Surrogate-model predictions

compound; symmetry; system; functional; remark; result
hexagonal GeO2; -; interstitial Na beside a Mn_i interstitial; estimated HSE06; shallow levels aren't counted; depth of the +2/+1 level below the CBM 2.14 eV
cubic BN; -; extra, interstitial Be atom beside As on the B site; estimated HSE06; shallow levels aren't counted; ε(+2/0) measured down from the conduction band edge 2.17 eV
silicon; -; Sc on Si's site next to Te on Si's site; ML-estimated HSE06; shallow levels aren't counted; transition level below conduction band (+1/0) 0.08 eV
4H-SiC; P63mc; P_Si substitution paired with a K_i interstitial; ML-HSE06; shallow levels aren't counted; distance of the +2/0 level below the conduction band 0.37 eV
germanium; -; Be_Ge-Zn_Ge complex; surrogate HSE06; shallow levels aren't counted; -1/-2 level below the conduction band minimum 0.63 eV
zinc-blende GaAs; F-43m; nearest-neighbour configuration of a single S atom replacing As and one Cr atom in an interstitial position; ML-estimated HSE06; shallow levels aren't counted; E_C − ε(+1/0) 0.11 eV
monoclinic ZrO2; P21/c; complex of one Nb atom in place of a host Zr atom and Cl at a site normally held by O at nearest-neighbour separation; estimated HSE06; shallow levels aren't counted; transition level below conduction band (+2/+1) 1.8 eV
w-AlN; -; Ni_i interstitial beside C in place of one N atom; ML-estimated HSE06; shallow levels aren't counted; E_C − ε(+1/0) 3.52 eV